Neural-network predictions for real and hypothetical materials.

Rb3UF8 (I4/mmm) by ML-r2SCAN+U shifted to the HSE06 gap → birefringence at 589 nm 0.0072
Fr4YNbAl2H2F14 (P4/nmm) by ML-r2SCAN shifted to the HSE06 gap → birefringence at 589 nm 0.0156
C₁₈H₁₆N₂O₂S₂ (P-1) by ML-r2SCAN+rVV10 shifted to the HSE06 gap → birefringence at 589 nm 0.52
Ag2BiSb3O8 (Cmcm) by ML-r2SCAN shifted to the HSE06 gap → birefringence at 589 nm 0.101
SrAgAuF₆ (C2) by ML-r2SCAN shifted to the HSE06 gap → birefringence at 589 nm 1.31
Mn₄In₄Se₅O₅ (Pna2₁) by ML-r2SCAN+rVV10 shifted to the HSE06 gap → birefringence at 589 nm 0.192
CdCl₂ (P4₂/nmc) by ML-r2SCAN+rVV10 shifted to the HSE06 gap → birefringence at 589 nm 0.0215
Si₄Ge₂SeS₉O₂ (P4₂/nmc) by ML-r2SCAN+rVV10 shifted to the HSE06 gap → birefringence at 589 nm 0.090